Rough figures, taken from calculations and perturbed at random

| formula | space group | case | theory | remark | result |
|---|---|---|---|---|---|
| α-GaN | - | Al_Ga–S_N center | approximate hybrid DFT (HSE06) | - | association energy (positive = bound) for (Al_Ga–S_N) (q = +1) from Al_Ga (q = 0) + S_N (q = +1) 0.13 eV |
| baddeleyite (O₂Zr) | - | Si_Zr–Fᵢ center | approximate hybrid DFT (HSE06) | Si_Zr–F_i(+1) can rearrange into a lower defect; Si_Zr–F_i can rearrange into a lower defect; the host may rearrange around Si_Zr–F_i(+1); the host may rearrange around F_i(0); F_i can rearrange into a lower defect | association energy (positive = bound) for (Si_Zr–Fᵢ) (q = +1) from Si_Zr (q = +1) + Fᵢ (q = 0) 0.13 eV |
| baddeleyite-type HfO₂ | - | S_O–Sr_Hf center | approximate hybrid DFT (HSE06) | - | association energy (positive = bound) for (S_O–Sr_Hf) (q = +2) from S_O (q = +4) + Sr_Hf (q = -2) 2.91 eV |
| sapphire (Al₂O₃) | - | F_O–N_O center | approximate hybrid DFT (HSE06) | F_O–N_O(+4) may not be converged; the host may rearrange around F_O–N_O(+4) | (4+/3+) thermodynamic transition level above the valence band edge 0.35 eV |
| diamond-cubic Ge | Fd3̄m | In_Ge–Oᵢ center | approximate hybrid DFT (HSE06) | - | association energy (positive = bound) for neutral pair from neutral constituents -0.04 eV |
| beta-CSi | - | B_C–B_Si center | approximate hybrid DFT (HSE06) | - | (+/0) thermodynamic transition level above the valence band edge 0.31 eV |
| In2O3 | Ia-3 | Co migration by the interstitial mechanism, bixbyite, charge +3 | approximate DFT (r2SCAN) | At the highest saddle the closed shell isn't the lowest electronic state; If the spin changes on the way, to 2 unpaired electrons, the barrier in r2SCAN in the smaller cell could be as low as 1.27 eV; If the spin changes on the way, to 4 unpaired electrons, the barrier in r2SCAN could be as low as 1.04 eV; If the spin changes on the way, to 4 unpaired electrons, the barrier in HSE06 could be as low as 0.83 eV | E_m (3D) 2.05 eV |
| 2H-MoS₂ | - | Cl_S–Re_Mo center | approximate hybrid DFT (HSE06) | - | (+/0) thermodynamic transition level above the valence band edge 0.4 eV |
| monoclinic Ga₂O₃ | - | Mg_Ga–Sn_Ga center | approximate hybrid DFT (HSE06) | - | (+/0) thermodynamic transition level above the valence band edge 0.48 eV |